- monoclinic Na3TaO4 [C2/c, #15]: ML-r²SCAN mean lattice thermal conductivity with one isotope of each element at 300 K by the Boltzmann equation in r2SCAN 2.82 W/(m K)
- monoclinic Sr2Ag(PO4)2 [C2/m, #12], T/K = 300: ML-r²SCAN isotopically pure lattice thermal conductivity 2.47 W/(m K)
- trigonal Be35IrO36 [P3m1, #156], T/K = 300: ML-r²SCAN isotopically pure lattice thermal conductivity 59 W/(m K)
- cubic MnO2 [Pa-3, #205]: ML-r²SCAN mean lattice thermal conductivity with one isotope of each element at 300 K by the Boltzmann equation in r2SCAN 39 W/(m K)
- HgCd2F6 [P21/c], at 300 K: ML-r²SCAN isotopically pure lattice thermal conductivity 1.42 W/(m K)
- tetragonal CoMnTeO6 [P42nm, #102], T/K = 300: ML-r2SCAN+U isotopically pure lattice thermal conductivity 23.3 W/(m K)
- triclinic Sr2ScIn3O8 [P-1, #2], T/K = 300: ML-r²SCAN isotopically pure lattice thermal conductivity 5.6 W/(m K)
- monoclinic PbYAgSe3 [P21, #4], T/K = 300: ML-r²SCAN isotopically pure lattice thermal conductivity 0.61 W/(m K)
- monoclinic Cs2Ti6O13 [C2/m, #12]: ML-r²SCAN mean lattice thermal conductivity with one isotope of each element at 300 K by the Boltzmann equation in r2SCAN 3.5 W/(m K)
- orthorhombic Mg3BeS4 [Pmn21, #31], T/K = 300: ML-r2SCAN+rVV10 isotopically pure lattice thermal conductivity 16.8 W/(m K)
- K3NaHf2S6 [C2/m], at 300 K: ML-r²SCAN isotopically pure lattice thermal conductivity 2.39 W/(m K)
- monoclinic LiWO2 [C2/c, #15], T/K = 300: ML-r2SCAN+U isotopically pure lattice thermal conductivity 5.4 W/(m K)
- monoclinic K4Sr2SiP4 [Cc, #9], temperature: 300: ML-r²SCAN mean lattice thermal conductivity with one isotope of each element at 300 K by the Boltzmann equation in r2SCAN 0.89 W/(m K)
- monoclinic KGeAsTe3 [P21/m, #11]: ML-r2SCAN+rVV10 mean lattice thermal conductivity with one isotope of each element at 300 K by the Boltzmann equation in r2SCAN 0.78 W/(m K)
- rhombohedral CsMg4SbP2 [R3, #146]: ML-r²SCAN mean lattice thermal conductivity with one isotope of each element at 300 K by the Boltzmann equation in r2SCAN 2.47 W/(m K)
- monoclinic CaCoIrO6 [Cm, #8], T/K = 300: ML-r2SCAN+U isotopically pure lattice thermal conductivity 7.9 W/(m K)
- Be8S7Se [F-43m]: ML-r2SCAN+rVV10 mean lattice thermal conductivity with one isotope of each element at 300 K by the Boltzmann equation in r2SCAN 78 W/(m K)
- rhombohedral SrCd(CO3)2 [R-3, #148]: ML-r2SCAN+rVV10 mean lattice thermal conductivity with one isotope of each element at 300 K by the Boltzmann equation in r2SCAN 2.27 W/(m K)
- tetragonal CsAgF4 [P4/nmm, #129], T/K = 300: ML-r2SCAN+U isotopically pure lattice thermal conductivity 0.69 W/(m K)
- triclinic Ag2CdSiTe3Se [P1, #1]: ML-r2SCAN+rVV10 mean lattice thermal conductivity with one isotope of each element at 300 K by the Boltzmann equation in r2SCAN 0.55 W/(m K)
- SrMg2Cd3Se3S3 [R3m], at 300 K: ML-r2SCAN+rVV10 isotopically pure lattice thermal conductivity 4.2 W/(m K)
- tetragonal Hf3ZrCoBi4Rh3 [I-42d, #122], T/K = 300: ML-r2SCAN+rVV10 isotopically pure lattice thermal conductivity 8.9 W/(m K)
- Tl2SiSe3 [P21/c], temperature: 300: ML-r2SCAN+rVV10 mean lattice thermal conductivity with one isotope of each element at 300 K by the Boltzmann equation in r2SCAN 0.33 W/(m K)
- orthorhombic Ba4MnAl2S6F4 [Cmce, #64], T/K = 300: ML-r²SCAN isotopically pure lattice thermal conductivity 1.44 W/(m K)
- orthorhombic Sr4RhNbO8 [Cmmm, #65], temperature: 300: ML-r²SCAN mean lattice thermal conductivity with one isotope of each element at 300 K by the Boltzmann equation in r2SCAN 2.98 W/(m K)
- SrGa2Se4 [Cccm]: ML-r²SCAN mean lattice thermal conductivity with one isotope of each element at 300 K by the Boltzmann equation in r2SCAN 2.56 W/(m K)
- triclinic Au3Cu3N2S8 [P1, #1]: ML-r2SCAN+rVV10 mean lattice thermal conductivity with one isotope of each element at 300 K by the Boltzmann equation in r2SCAN 0.74 W/(m K)
- tetragonal BiMgO2F [P4mm, #99], T/K = 300: ML-r2SCAN+rVV10 isotopically pure lattice thermal conductivity 7.6 W/(m K)
- monoclinic ordered Si0.5Ge0.5SeS [P21, #4]: ML-r2SCAN+D4 mean lattice thermal conductivity with one isotope of each element at 300 K by the Boltzmann equation in r2SCAN 4.2 W/(m K)
- triclinic ScBe3AlSi6O18 [P-1, #2], T/K = 300: ML-r²SCAN isotopically pure lattice thermal conductivity 10.8 W/(m K)
- LiTlCaO3 [C2/c], temperature: 300: ML-r²SCAN mean lattice thermal conductivity with one isotope of each element at 300 K by the Boltzmann equation in r2SCAN 2.96 W/(m K)
- NaAl5ON5H [C2/m]: ML-r²SCAN mean lattice thermal conductivity with one isotope of each element at 300 K by the Boltzmann equation in r2SCAN 28.4 W/(m K)